Rough figures, taken from calculations and perturbed at random

Calculations on Al on Sn's site next to a vacancy of O in rutile SnO2 (P42/mnm) with approximate HSE06 hybrid DFT yield an E_CBM - E(2+/+) of 3.27 eV. Calculations on an Al–Mg defect pair (AlSi–MgSi) in β-trisilicon tetranitride with approximate HSE06 hybrid DFT yield an E_bind for Al_Si[0] + Mg_Si[0] → (Al_Si-Mg_Si)[0] (energy cost of separating the pair) of 0.31 eV. Calculations on C on Ge's site next to C on Ge's site in diamond-cubic Ge (Fd-3m) with approximate HSE06 hybrid DFT yield an E(-/2-) - E_VBM of 0.46 eV. Calculations on Ca on Hf's site next to N on O's site in monoclinic HfO2 (P21/c) with approximate HSE06 hybrid DFT (remark: the host may rearrange around Ca_Hf–N_O(+5); Ca_Hf–N_O(+5) may not be converged; the host may rearrange around Ca_Hf(0); N_O(+5) may not be converged) yield an E_bind for Ca_Hf[0] + N_O[5+] → (Ca_Hf-N_O)[5+] (energy cost of separating the pair) of 1.33 eV. Calculations on Ge on C's site next to Si on C's site in C (Fd-3m) with approximate HSE06 hybrid DFT yield an E_bind for Ge_C[0] + Si_C[0] + h⁺ → (Ge_C-Si_C)[+] (energy cost of separating the pair) of -2.7 eV. Calculations on Zr_i migration in zinc-blende gallium(III) antimonide (2+ charge state, unpaired electrons: 2) with approximate r2SCAN meta-GGA (remark: If the spin changes on the way, to 0 unpaired electrons, the barrier in r2SCAN could be as low as 1.59 eV) yield a 3D migration energy barrier Em of 1.99 eV. With approximate HSE06 hybrid DFT, we obtain for a Sn–vacancy defect pair (SnIn–VIn) in bixbyite diindium trioxide (No. 206) an E_bind for neutral defects (energy cost of separating the pair) of 1.28 eV. With approximate HSE06 hybrid DFT, we obtain for a Cd–S defect pair (CdIn–SP) in zinc-blende indium monophosphide (No. 216) an E_bind for EF at the VBM (energy cost of separating the pair) of 0.29 eV. Calculations on Ge on Si's site next to Hf on Si's site in alpha-quartz SiO2 (P3221) with approximate HSE06 hybrid DFT yield an E_bind for Ge_Si[-] + Hf_Si[0] → (Ge_Si-Hf_Si)[-] (energy cost of separating the pair) of 0.15 eV. With approximate HSE06 hybrid DFT, we obtain for an Al–Sr defect pair (AlLa–SrLa) in A-type lanthanum sesquioxide (remark: the host may rearrange around Al_La–Sr_La(+1)) an E(+/0) - E_VBM of 0.85 eV. With approximate HSE06 hybrid DFT, we obtain for Ga on Si's site next to interstitial Ni in diamond cubic Si (Fd-3m) an E_bind for Ga_Si[-] + Ni_i[0] → (Ga_Si-Ni_i)[-] (energy cost of separating the pair) of 0.09 eV. Calculations on a vacancy–vacancy defect pair (VO–VO) in theta-aluminum(III) oxide with approximate HSE06 hybrid DFT yield an E_bind for V_O[0] + V_O[2+] → (V_O-V_O)[2+] (energy cost of separating the pair) of 0.22 eV. Calculations on a Na–P defect pair (NaCd–PTe) in zinc-blende cadmium(II) telluride with approximate HSE06 hybrid DFT (remark: the host may rearrange around Na_Cd–P_Te(0); a lower state of Na_Cd–P_Te(0) may be missing) yield an E(0/-) - E_VBM of 0.47 eV. With approximate HSE06 hybrid DFT, we obtain for a Li–vacancy defect pair (LiZn–VZn) in zinc-blende ZnSe (No. 216) (remark: Li_Zn–v_Zn can rearrange into a lower defect; the host may rearrange around v_Zn(+1)) an E_bind for Li_Zn[-] + V_Zn[+] → (Li_Zn-V_Zn)[0] (energy cost of separating the pair) of 0.57 eV. With approximate r2SCAN meta-GGA, we obtain for O_i migration in zinc-blende ZnTe (2- charge state) a 3D migration energy barrier Em of 1.95 eV. With approximate HSE06 hybrid DFT, we obtain for a Ge–vacancy defect pair (GeSi–VC) in 4H-carborundum an E_bind for Ge_Si[0] + V_C[+] → (Ge_Si-V_C)[+] (energy cost of separating the pair) of 0.67 eV.